Properties predicted by machine learning

| Crystal | Space group | Case | Method | Remark | Result |
|---|---|---|---|---|---|
| Rh3Y4 | I-43d, cubic | - | ML-DFT (PBEsol) | - | predicted band-gap energy 0.0 eV |
| Au12SnZn3Al4Ca2Ba2 | Pm, monoclinic | - | ML-r2SCAN meta-GGA | - | predicted band-gap energy 0.0 eV |
| AlGaN2(000-1) contacted by HfSn | - | - | ML-r2SCAN with HSE06 band edges | this method failed a lab check | n-type barrier height 1.8 eV |
| orthorhombic FeP2(010)/orthorhombic BaCO3(101) junction | - | - | ML-r2SCAN+rVV10 with HSE06 band edges | - | hole barrier from the film into the substrate 1.5 eV |
| Co26Mn3 | R-3m | - | ML-r2SCAN meta-GGA | - | formation energy per atom 0.0 eV per atom |
| Cu2Pd3 | I-43d, cubic | - | ML-HSE06 hybrid DFT | - | formation energy per atom -0.1 eV per atom |
| V2P3O12(10-1) | P21/c, monoclinic | - | ML-r2SCAN meta-GGA | - | E_vac − E_VBM 7.5 eV |
| Cu2Y2Li2SrAs2O12 | I4/mmm, tetragonal | - | ML-r2SCAN+U | - | electron effective mass 2.3 mₑ |
| Ni3InZn4YSm3Ca(2-1-13) | R3, rhombohedral | - | ML-r2SCAN meta-GGA | - | r²SCAN ΔE_ads(C) 2.0 eV |
| In0.4375Ga0.5625As0.4375Sb0.5625/AlSb on In0.375Al0.625Sb(001) | - | - | ML-HSE06 with spin–orbit coupling | this method failed a lab check | electron barrier from the first layer into the second layer 1.1 eV |
| Cu5Zn9Ca6O20 | C2, monoclinic | - | ML-B3LYP | - | ε(0) 12 |
| Mo2Sc3Ge3 | P63/mcm, hexagonal | - | ML-r2SCAN meta-GGA | - | free-carrier plasma frequency 2.0 eV |
| SnMgAg2S4(120) | Pmn21, orthorhombic | from the bulk band edges | ML-HSE06 hybrid DFT | - | E_vac − E_VBM 6.3 eV |
| SnPtSe | R3, rhombohedral | at 300 K | ML-r2SCAN+rVV10 | - | isotopically pure lattice thermal conductivity 10 W m⁻¹ K⁻¹ |
| SiHSe | P-6m2, hexagonal | - | ML-r2SCAN meta-GGA | - | bulk modulus B_0 16 GPa |
| CaMgTi2O6 | P42mc | Al on Mg's site | ML-HSE06 hybrid DFT | further charges may be stable | trap level E_t − E_v (+/0) 3.7 eV |
| Cr3CoTe6 | P-31m, trigonal | neutral tellurium monovacancy (V_{Te}), Te-rich | ML-r2SCAN+rVV10 | - | formation energy 2.0 eV |
| Se in hcp Co at 650 K | - | - | ML-r2SCAN meta-GGA | - | ΔG_seg (bulk → GB) -0.7 eV |
| MnTi6Ta2(11-21) | P-3m1, trigonal | - | ML-r2SCAN meta-GGA | - | surface energy per unit area 2.2 J m-2 |
| Pbcm CaNb2O4(100) on Pn-3m Cu2O(111), fit 2 | - | - | ML-r2SCAN+rVV10 with HSE06 band edges | - | hole barrier from the film into the substrate 1.0 eV |
| EuSb31As31S | R3m | - | ML-HSE06 hybrid DFT | - | predicted band-gap energy 0.0 eV |
| InNbFe | P4/nmm, tetragonal | - | ML-r2SCAN meta-GGA | - | free-carrier plasma frequency 3.3 eV |
| AlBa3O3NHF | Pnma, orthorhombic | - | ML-r2SCAN+rVV10 | without LO-TO splitting | top zone-centre optical mode 2524 cm-1 |
| CoAgCs2(111) | Fm-3m, cubic | - | ML-r2SCAN meta-GGA | - | surface energy per unit area 0.1 J m-2 |
| melt-quenched amorphous (TiO2)0.81(Al2O3)0.149(Ta2O5)0.042 | - | - | ML-r2SCAN+rVV10 | a learned potential made the glass | modulus of elasticity in tension 130 GPa |
| amorphous As20Si18Te62 | - | - | ML-r2SCAN+D3 | a learned potential made the glass | energy of formation per atom 0.1 eV per atom |
| film of Y3Ni on a-HfO2 | - | - | ML-r2SCAN meta-GGA | a learned potential made the glass; this method failed a lab check | gate electrode EWF 3.3 eV |
| Nb2SiTe4 | P21/c | Br on Te's site | ML-HSE06 hybrid DFT | further charges may be stable | trap level E_t − E_v (+/0) 0.2 eV |
| LaGa2Sb | P4/mmm | - | ML-r2SCAN meta-GGA | - | predicted band-gap energy 0.0 eV |
| cubic BaO(100)/SiC(110) (F-43m) junction | - | - | ML-r2SCAN+rVV10 with HSE06 band edges | - | hole barrier from the film into the substrate -0.2 eV |
| melt-quenched amorphous (La2O3)0.72(Sc2O3)0.28 | - | - | ML-r2SCAN+rVV10 | a learned potential made the glass | ρ 5.7 g cm⁻³ |
| Cr3RaO10 | P1, triclinic | - | ML-r2SCANh | - | ε(0) 9 |